Machine-learning estimates, not calculations

## zinc-blende InP, Ga on P's site next to O on P's site
estimated HSE06 results
energy gain upon Ga_P(0) + O_P(+1) → Ga_P–O_P(+1): 0.46 eV

## CuAu-I ordered InGaAs2 (P-4m2), Zr replacing a Ga atom paired with interstitial As, an ordered alloy
estimated HSE06 results
binding energy with the Fermi level at mid-gap: 0 eV

## wurtzite GaN (P63mc), Nb_Ga-S_N pair
ML-predicted HSE06 results
reaction energy gain for Nb_Ga(+1) + S_N(+1) → Nb_Ga–S_N(+2): -0.42 eV

## monoclinic ZrO2, Si on Zr's site next to interstitial Co
ML-HSE06 results
binding energy for Si_Zr(0) + Co_i(+3) → Si_Zr–Co_i(+3): 1.24 eV

## monoclinic HfO2 (P21/c), vacant Hf site paired with a vacant Hf site
estimated HSE06 results
binding energy (positive if they attract) (between neutral defects): 1.13 eV

## wurtzite ZnO (P63mc), nearest-neighbour pair of a single Ti atom replacing Zn and N at a site normally held by O
ML-estimated HSE06 results
fixed-charge binding energy for N_O(-1) + Ti_Zn(+2) → N_O–Ti_Zn(+1): 1.71 eV

## zinc-blende SiGe (F-43m), nearest-neighbour configuration of Au at a site normally held by Ge and Pt at a site normally held by Si, an ordered alloy
ML-HSE06 results
pair binding energy for a Fermi level at mid-gap: 1.12 eV

## bixbyite In2O3, Cl_i-Cr_i complex
ML-estimated HSE06 results
binding energy (positive if they attract) (Cl_i(+1) + Cr_i(+2) → Cl_i–Cr_i(+3)): -0.35 eV

## rutile TiO2 (P42/mnm), complex of a nitrogen atom occupying an oxygen site and a N_i interstitial
ML-estimated HSE06 results
reaction energy gain for N_O(+5) + N_i(+3) → N_O–N_i(+8): 0.2 eV

## HfZrO4 (Pc), B substituting for Zr paired with the Sr_Zr substitutional defect at nearest-neighbour distance, an ordered alloy
surrogate HSE06 results
energy lowering upon pairing, B_Zr(-1) + Sr_Zr(0) → B_Zr–Sr_Zr(-1): 1.86 eV

## diamond cubic Si (Fd-3m), single Cr interstitial immediately neighbouring N at a site normally held by Si
estimated HSE06 results
binding energy (attraction positive) for N_Si(-1) + Cr_i(+1) → N_Si–Cr_i(0): 1.89 eV

## bulk 2H-WSe2, substitutional Be on the W site immediately neighbouring Sb at a site normally held by W
surrogate HSE06 results
defect-pair binding energy for Be_W(-1) + Sb_W(-1) → Be_W–Sb_W(-2): -0.06 eV

## 3C-SiC, nearest-neighbor pair of a H atom at an interstitial site and a Se_Si substitution
estimated HSE06 results
neutral-state association energy: 1.88 eV

## bixbyite Sc2O3, V_Sc-V_Sc pair
surrogate HSE06 results
charge-neutral pair binding energy: 1.58 eV

## β-Si3N4, Ag in place of one Si atom next to C at a Si site
estimated HSE06 results
defect-pair binding energy for Ag_Si(0) + C_Si(0) → Ag_Si–C_Si(0): 1.49 eV

## zinc-blende CdTe, single Hf atom replacing Cd adjacent to I substituting for Te
ML-predicted HSE06 results
binding energy (positive if they attract) (Hf_Cd(+2) + I_Te(+1) → Hf_Cd–I_Te(+3)): -0.69 eV

## beta-Ga2O3 (C2/m), As atom occupying a Ga site next to an O interstitial
estimated HSE06 results
binding energy when E_F lies at the host's own trapped hole's level: -1.14 eV

## cubic AlAs, S substituting for As beside Ni on the Al site
estimated HSE06 results
pair binding energy for a Fermi level at mid-gap: 0.7 eV

## h-BN (P63/mmc), substitutional In on the B site in the first coordination shell of Sn occupying one B site
ML-estimated HSE06 results
energy released by the reaction In_B(0) + Sn_B(-1) → In_B–Sn_B(-1): 0.4 eV

## rhombohedral perovskite LaAlO3, nearest-neighbour pair of substitutional P on the Al site and B at a site normally held by Al
estimated HSE06 results
binding energy (positive if they attract) (B_Al(0) + P_Al(-1) → B_Al–P_Al(-1)): 0.27 eV

## theta-Al2O3, nearest-neighbour configuration of a single I atom replacing O and C substituting for O
ML-HSE06 results
binding energy associated with C_O(-1) + I_O(+1) → C_O–I_O(0): 1.19 eV

## zinc-blende GaSb (F-43m), substitutional Al on the Ga sublattice paired with Te at a Sb site
ML-estimated HSE06 results
binding energy of the +1 complex: 0.06 eV

## fluorite CaF2, Y_Ca substitutional defect directly beside Al on the Ca sublattice
ML-HSE06 results
neutral complex dissociation energy: 1.16 eV

## α-quartz SiO2, Ca in place of one Si atom paired with a Be_i interstitial
ML-estimated HSE06 results
equilibrium binding energy at the valence band's top: 0.76 eV